Estimated by a model fitted to DFT

According to ML-estimated HSE06, the Sc_Al-Li_i complex in zinc-blende AlAs has a Fermi-level-dependent binding energy at the valence band's top of 0.13 eV.
According to ML-HSE06, a missing Al atom beside a Sr_Al substitution in α-Al2O3 (R-3c) has a binding energy (positive if they attract) (Sr_Al(-1) + v_Al(-3) → Sr_Al–v_Al(-4)) of -0.49 eV.
According to surrogate HSE06, a complex of a nitrogen atom occupying an oxygen site and tin at a silicon site in orthorhombic Si2N2O has a fixed-charge binding energy for N_O(-1) + Sn_Si(-2) → N_O–Sn_Si(-3) of -1.12 eV.
According to ML-estimated r2SCAN, interstitial Mn in charge state +1 in In2O3 (bixbyite) has a migration barrier of 0.65 eV.
According to ML-HSE06, a vacancy on the Ga sublattice adjacent to the La-on-Ga substitution in wurtzite GaN (P63mc) has a pair binding energy at total charge 0 of 1.31 eV.
According to estimated HSE06, substitutional F on the O site as a nearest neighbour of interstitial O in monoclinic ZrO2 has a binding energy (positive if they attract) (F_O(+1) + O_i(-2) → F_O–O_i(-1)) of 1.12 eV.
According to ML-HSE06, the nearest-neighbour configuration of one Mn atom in an interstitial position and a vacancy on the Mg sublattice in MgO (Fm-3m) (remark: shallow levels aren't counted) has a thermodynamic +3/+2 level above the valence band of 0.81 eV.
At the ML-estimated HSE06 level, the nearest-neighbour pair of an empty Si lattice site and C on the Hf sublattice in HfSiO4 (I41/amd) shows a binding energy, neutral complex from neutral partners of 1.62 eV.